an Y3Os/a-SiO2 stack was studied in ML-r²SCAN (remark: a learned potential made the glass), where its unrelaxed work of separation equals 2.71 J/m^2.
zirconium disilicide on top of InGaAs2(110) was studied in ML-r2SCAN with HSE06 band edges (remark: this method failed a lab check), where its n-type Schottky barrier equals -0.07 eV.
glassy Hf24.8Mg6.4Ti3.2Si1.1O64.5 was studied in ML-r2SCAN+rVV10 (remark: a learned potential made the glass), where its tensile modulus equals 142 GPa.
the interface of ZnTe0.9375S0.0625 with Ga0.6875In0.3125Sb on a (110) GaSb substrate was studied in ML-HSE06+SOC (remark: this method failed a lab check), where its conduction band step from the first layer to the second layer equals -0.52 eV.
bilayer Nb2Pd3Te5 was studied in ML-r2SCAN+rVV10 (remark: this method failed a lab check), where its work of separation equals 0.369 J/m^2.
Within ML-r2SCAN+rVV10, Fm-3m LiCl(100) on Fm-3m Li3Sb(110) (remark: this method failed a lab check) is found to have a work of separation of 0.32 J/m^2.
Sr2Zn7Si3As10 (I4) was studied in ML-r2SCAN, quasi-harmonic to first order, where its average linear CTE at 300 K (r2SCAN) equals 12.3 ppm/°C.
Within ML-r²SCAN, the (01-1) face of Ag8Mg15Al8CS32 (P1) is found to have a specific surface energy of 0.59 J/m^2.
Within ML-r²SCAN, amorphous SiO2/HfO2 with an oxide layer of 75% Tl and 25% Y (remark: a learned potential made the glass; this method failed a lab check; the HfO2 is largely crystalline) is found to have a shift in threshold voltage of -1.024 V.
CoVBr6 (R3) was studied in ML-r2SCAN+U+rVV10, where its bulk modulus K equals 20.1 GPa.
Within ML-r²SCAN, the (112) face of TaPdGe (Pnma) is found to have a work function Φ of 4.68 eV.
Ga3TeSe2 (C2/m) was studied in ML-r2SCAN+rVV10, where its formation energy per atom equals -0.55 eV/atom.
a-Ti₀.₇₇Al₀.₂₃O₁.₈₈₅ was studied in ML-r2SCAN+rVV10 (remark: a learned potential made the glass), where its formation energy E_f equals -3.28 eV/atom.
Within ML-r2SCAN+rVV10 with HSE06 band edges, the tetragonal silver hexafluorotantalate (001)/cubic indium phosphide (110) interface is found to have a valence band step from the substrate to the film of -2.66 eV.
SrCa2Tl6Cr6O24 (R-3m) was studied in ML-HSE, where its predicted E_gap equals 3.40 eV.
A neutral missing O atom (V_{O}) in Ta4MnO5 (R-3m) (O-rich) was studied in ML-r²SCAN, where its E_f equals 4.56 eV.